Surrogate-model predictions

formula & symmetry & case & functional & migration barrier [eV] \\
\hline
SiC & F-43m & Fe migration by the vacancy mechanism, 3C, on Si's site, paired with a vacancy of Si, charge +2 & ML-HSE06 hybrid DFT & 6.38 \\
HfO$_2$ & #29 & migration of the aluminum interstitial, polar orthorhombic, 1- charge state & ML-HSE06 hybrid DFT & 1.56 \\
C & #227 & migration of the palladium interstitial, diamond-cubic, 2+ charge state & ML-r2SCAN meta-GGA & 3.24 \\
ordered In$_{0.5}$Ga$_{0.5}$As & #115 & migration of the silicon interstitial, ordered zinc-blende, 2- charge state & ML-estimated HSE06 hybrid DFT & 0.82 \\
ZnSe & F-43m & S migration by the vacancy mechanism, zinc-blende, on Se's site, paired with a vacancy of Se, charge +1 & ML-estimated HSE06 hybrid DFT & 1.95 \\
O$_4$SiZr & #141 & migration of the tantalum interstitial, zircon-type, 5+ charge state & ML-predicted HSE06 hybrid DFT & 1.08 \\
Si & #227 & vacancy-mediated iodine diffusion on the silicon sublattice, diamond-cubic, 2+ charge state & ML-predicted r2SCAN meta-GGA & 1.95 \\
Al$_2$O$_3$ & #167 & vacancy-mediated tantalum diffusion on the aluminum sublattice, corundum, 1- charge state & estimated r2SCAN meta-GGA & 2.77 \\
MgO & #225 & migration of the boron interstitial, rock-salt, 1+ charge state & surrogate r2SCAN meta-GGA & 1.92 \\
LiO$_3$Ta & #161 & migration of the germanium interstitial, rhombohedral, 4+ charge state & surrogate r2SCAN meta-GGA & 2.76 \\
Al$_5$O$_{12}$Y$_3$ & #230 & migration of the cobalt interstitial, garnet, 1+ charge state & ML-estimated HSE06 hybrid DFT & 0.63 \\
GeO$_2$ & #152 & migration of the manganese interstitial, α-quartz, 4+ charge state & estimated HSE06 hybrid DFT & 0.87 \\
CaF$_2$ & #225 & migration of the lanthanum interstitial, fluorite-type, 3+ charge state & ML-HSE06 hybrid DFT & 2.98 \\
OSn & #129 & migration of the sulfur interstitial, tetragonal, neutral charge state & estimated r2SCAN meta-GGA & 0.83 \\
BeO & #186 & vacancy-mediated carbon diffusion on the oxygen sublattice, wurtzite, neutral charge state & estimated r2SCAN meta-GGA & 3.26 \\
TiO2 & I41/amd & Cl migration by the interstitial mechanism, anatase, charge +3 & ML-predicted r2SCAN meta-GGA & 1.45 \\
SZn & #216 & migration of the zirconium interstitial, zinc-blende, 2+ charge state & ML-estimated r2SCAN meta-GGA & 1.24 \\
O$_3$Y$_2$ & #206 & migration of the nitrogen interstitial, bixbyite, 1+ charge state & estimated r2SCAN meta-GGA & 1.82 \\
O$_2$Zr & #137 & migration of the silver interstitial, tetragonal, 2+ charge state & estimated r2SCAN meta-GGA & 1.96 \\
GaP & #216 & migration of the zirconium interstitial, zinc-blende, 4+ charge state & ML-r2SCAN meta-GGA & 2.28 \\
FOY & #166 & migration of the beryllium interstitial, rhombohedral, 2+ charge state & ML-predicted HSE06 hybrid DFT & 1.11 \\
In$_2$O$_3$ & #206 & vacancy-mediated chlorine diffusion on the oxygen sublattice, bixbyite, 1+ charge state & ML-predicted r2SCAN meta-GGA & 2.7 \\
TeZn & #216 & vacancy-mediated carbon diffusion on the tellurium sublattice, zinc-blende, neutral charge state & estimated HSE06 hybrid DFT & 1.96 \\
Sc2O3 & Ia-3 & Br migration by the interstitial mechanism, bixbyite, charge +1 & ML-r2SCAN meta-GGA & 1.6 \\
InP & #216 & migration of the rhenium interstitial, zinc-blende, 1+ charge state & surrogate r2SCAN meta-GGA & 1.2 \\
Ir & #225 & migration of the fluorine interstitial, fcc & ML-r2SCAN meta-GGA & 1.35 \\
OZn & #186 & migration of the yttrium interstitial, wurtzite, 3+ charge state & ML-predicted r2SCAN meta-GGA & 1.15 \\
TiN & Fm-3m & Co migration by the vacancy mechanism, rock-salt, on N's site, paired with a vacancy of N & ML-estimated r2SCAN meta-GGA & 3.62 \\
MoS$_2$ & #194 & migration of the oxygen interstitial, bulk 2H, neutral charge state & ML-r2SCAN meta-GGA & 1.32 \\
AsB & #216 & migration of the palladium interstitial, zinc-blende, neutral charge state & ML-predicted r2SCAN meta-GGA & 1.08 \\
TaC & Fm-3m & Zn migration by the vacancy mechanism, rock-salt, on C's site, paired with a vacancy of C & estimated r2SCAN meta-GGA & 4.21 \\
AsGa & #216 & migration of the carbon interstitial, zinc-blende, 2- charge state & ML-r2SCAN meta-GGA & 1.04 \\